crystal & symmetry & case & theory & remark & result \\
\hline
tetragonal RbKNpO$_{4}$ & I4mm & Cu at the K position, growth conditions giving the lowest defect formation energy & ML-r2SCAN with HSE06 band edges & further charges may be stable & defect formation energy with E$_{F}$ halfway between the VBM and CBM 1.50 eV \\
Ir4B & P4/mmm & - & ML-r2SCAN & - & predicted band gap E$_{g}$ 0.00 eV \\